Estimated by a model fitted to DFT

wurtzite zinc oxide, complex formed by a Na atom occupying a Zn lattice site and a Fe atom occupying a Zn lattice site | surrogate HSE06 (remark: shallow levels aren't counted) | acceptor ionization energy (-1/0): 2.35 eV
rhombohedral lanthanum aluminate (space group #167), complex formed by Ni at an interstitial site and a C atom occupying an O lattice site | estimated HSE06 | binding energy of the complex (C_O (q = -2) + Ni_i (q = +1) → (C_O-Ni_i) (q = -1), > 0 is attractive): 1.42 eV
diamond-cubic carbon (space group #227), vacancy-mediated Nb diffusion on the C sublattice, q=-2 | surrogate r2SCAN | migration barrier: 8.34 eV
wurtzite AlN (space group P63mc), Fe on Al's site next to interstitial N | ML-HSE06 | binding energy of the complex (Fe_Al (q = 0) + N_i (q = +2) → (Fe_Al-N_i) (q = +2), > 0 is attractive): 0.62 eV